compound & space group & functional & cohesive energy E$_{c}$ including the spin-orbit interaction [eV atom⁻¹] \\
\hline
AgTl(NO$_{3}$)$_{2}$ & C2/c & ML-DFT (r2SCAN) & 3.55 \\
C11H15N5S & P-1 & ML-r2SCAN+rVV10 & 4.62 \\
Sr$_{8}$Al$_{3}$Zn & R-3m & ML-r2SCAN+rVV10 & 2.41 \\
Sr$_{3}$Al$_{4}$Ag$_{2}$ & P-62m & ML-DFT (r2SCAN) & 3.07 \\
C$_{24}$Ca$_{20}$I$_{2}$N$_{4}$O$_{10}$ & P-1 & ML-r2SCAN+rVV10 & 5.95 \\
Ca2Y3Zn2 & C2/m & ML-DFT (r2SCAN) & 2.96 \\
CsRbAl$_{4}$I$_{12}$F$_{2}$ & C2/m & ML-DFT (r2SCAN) & 2.89 \\
Ba$_{3}$Hf$_{3}$CoSn$_{6}$Bi$_{2}$ & P6$_{3}$mc & ML-r2SCAN+rVV10 & 4.16 \\